Estimates, from a fitted model

For each compound: ML-estimated bandgap [eV]; ML-estimated thermal conductivity κ [W/(m K)]; ML-estimated modulus of rigidity [GPa]
Cd2PClO4: 4.37 2.13 27.5
W0.995Sb0.005O3: 2.77 8.1 84
Br4 Hg1 Zn2: 3.76 0.54 7.9
In0.91Al0.09As: 0.61 8.2 29.4
TiCd0.9Ca0.1O3: 3.33 2.56 79
Fe2 Nb1 Sc1 Se6: 0.51 1.77 28.1
As1.76Ba2Bi0.24Se5: 1.35 0.50 16.7
In0.96Er0.04AlTe2: 0.83 0.76 15.7
RbTe2In: 1.88 0.94 11.0
SrCoPO5: 2.33 2.89 43.3
Br4 Mn1 Rb2: 4.36 0.86 7.5
TbY0.04Bi0.96Se2O: 0.71 1.41 29.4
Pr1.98Sc0.02Cl3N (Ibam): 3.76 1.33 24.0
Ag2 Eu3 Sn2 Te8: 0.91 0.66 14.4
Ca3Pd2MoSe10: 0.98 1.08 15.9
Al2 Se5 Sr2 (Pbca, orthorhombic): 3.43 0.88 20.5
Ag0.8Cu1.16Zn0.99Ge0.28Si0.74Se4 (Pmn21, orthorhombic): 1.87 0.71 23.8
Ag3 I1 O1: 1.18 0.444 13.3
Br10 Cs4 Mg3: 6.25 0.478 7.5
Ba1 Ge1 Li4 Sb2 Se8: 1.42 0.62 17.0
Ge1 Rh1 S1: 1.04 11.5 85
O8 S2 Si1: 8.01 4.28 36.9
Au3 Cu1 Se12 Zr2 (P21/c, monoclinic): 0.72 1.35 20.5
Ag2 As3 Rb1 S6: 2.13 0.59 10.6
Ca1 Cu3 O4: 1.03 5.4 48.3
F6 H8 N2 Sn1 (Fm-3m, cubic): 6.85 2.01 13.7
Al0.2In0.8CuSe2: 1.22 2.68 23.1
HoH0.91O1.09: 4.22 3.84 67
Cr1.6In0.4Se3: 0.81 2.04 29.3
Hf2.25Zr0.75N4: 1.55 4.07 145
In1 K1 Nb2 S10: 1.83 1.20 12.5
Mg0.21Co2.79O4: 1.67 10.2 81